A fitted model's guesses for possibly hypothetical materials (not first-principles results):

PRhSeSBr2 (Pm) / ML-r²SCAN+rVV10 / mh 1.23 m_0
C10H6FeN4BeS4 (P42/mmc) / ML-r²SCAN+rVV10 / mh 6.6 m_0
Ba3Sb2O (Pbam) / ML-r2SCAN meta-GGA / mh 0.63 m_0
HfSb4O12 (I4/mmm) / ML-r2SCAN meta-GGA / mh 3.3 m_0
RbLaPtO3 (C2/m) / ML-r2SCAN meta-GGA / mh 2.66 m_0
Ba2Y2Zn8O13 (P1) / ML-r²SCAN, averaged at 300 K, over all directions / average hole effective mass 3.03 m_0
Mn2TiO6 (C2/m) / ML-r2SCAN meta-GGA / mh 3.22 m_0
AlNbO4 (F-43m) / ML-r²SCAN+rVV10, without spin-orbit coupling, averaged at 300 K, over all directions / average hole effective mass 3.03 m_0